Estimates, from a fitted model

ML-estimated band gap [eV]
K₂Zn₀.₉Cd₀.₁S₂, 3.65
Rb₃PO₃Se, 3.96
Hg7H2O3, 1.63
RbY(Te₂O₅)₂, 3.57
CsLaSe₂, 3.20
CdAl₄P₄O, 2.07
SrCaO2, 6.12
Ho(InS₂)₃, 1.19
BaPb2O5, 1.90
H₆Cl, 9.77
Rb₂ZnPd₃S₈, 1.52
Ca₃Pr₂B₄O₁₂ [#33], 6.05
Ag₂HgSiSe₄, 1.55
Cu₃NbS₂.₁₈Se₁.₈₂, 2.26
HgIn4P4S, 1.11
K₄Ta₂Se₁₁, 1.89